# Values estimated by a neural network for materials that may not exist (not simulated directly)

1. a-Zr13.6Si12.2Y9.1O65.2: ML-r²SCAN (remark: a learned potential made the glass) static k value 14.1
2. Hg3GeP2Se2 (P-4m2): ML-GGA-PBEsol elastic shear modulus 20.5 GPa
3. Mg6Fe3Te2Se9 (C2/m, no. 12): ML-r2SCAN+rVV10 predicted band gap Eg 0.06 eV
4. Ti5Si3 on β-Ga2O3(100): ML-r2SCAN with HSE06 band edges (remark: this method failed a lab check) Schottky barrier height for electrons 0.14 eV
5. In12PN3O12 (P1, no. 1): ML-HSE predicted band gap Eg 1.17 eV
6. BaSrNiWO6 (P4/nmm, no. 129): ML-r2SCAN+U CBM effective mass 2.41 m_0
7. barium tin phosphide (Ba3Sn2P4) (C2/c, no. 15): ML-r2SCAN+rVV10 CBM effective mass 0.50 m_0
8. PdZn2 (C2/c): ML-r²SCAN intrinsic resistivity at 300 K 8.5 micro-ohm cm
9. Ir with O in solid solution (900 K): ML-r²SCAN grain boundary segregation free energy -1.33 eV
10. Ba2GeCu3S7 (Pmmm, no. 47), (001) slab: ML-r²SCAN surface energy σ 0.38 J/m2
11. C12H30IKN6O6 (R-3, no. 148), strontium replacing hydrogen: ML-HSE (remark: further charges may be stable) (0/1-) acceptor level above the valence band 4.54 eV
12. Cu4B3P2H3O7 (I4/mmm, no. 139): ML-QSGW predicted band gap Eg 4.78 eV
13. TlSr2InSe4 (C2/m): ML-r²SCAN (remark: without LO-TO splitting) top zone-centre optical mode 182 cm⁻¹
14. Bi2H2RuAu2 (Amm2, no. 38), (010) slab: ML-r²SCAN work function 4.23 eV
15. magnesium indium aluminum nitride (Mg24InAl15N32) (P1, no. 1): ML-r²SCAN elastic shear modulus 95 GPa
16. yttrium rhodium platinum arsenide (Y2Rh5PtAs) (I4mm, no. 107): ML-r2SCAN, quasi-harmonic to first order average linear CTE at 300 K (r2SCAN) 9.5 ppm/°C